Estimates from a network trained on simulations for real and hypothetical materials (not simulated directly).

ML-r²SCAN gives Zr4GaSb2S in P-6m2 a ρ_0λ along the best axis of 20 ×10⁻¹⁶ Ω m². ML-r²SCAN gives Ni3CuAs8 in R-3 an unscreened free-electron (Drude) plasma energy of 3.4 eV. ML-r²SCAN gives YCuSi3 in P2/m a visible light transmission (VLT) through a 10 nm film of 19 %. ML-r²SCAN predicts that Mg2Sc4Zn2Ru in Imma has a reflectivity at 550 nm of 53 %.